Learned estimates of DFT results for possibly hypothetical materials

compound & symmetry & system & method & result \\
\hline
ordered Sr₀.₅Ca₀.₅Au₂O₄ & #2 & 300 K & ML-DFT (r2SCAN) & percentage share of four-phonon interactions in the scattering of heat-conducting phonons 8.5 \\
AlSbSe₃ & #11 & - & ML-r2SCAN+rVV10 and r2SCAN & wavenumber of the highest-lying longitudinal polar phonon 404 1/cm \\
Pt3S4 & Fd-3m & - & ML-DFT (r2SCAN) & F_vib including zero-point energy at 200 K 25.4 meV per atom \\
Y₂Rh₃PtGe₄ & #115 & - & ML-DFT (r2SCAN) & reflectivity at 650 nm 56.2 % \\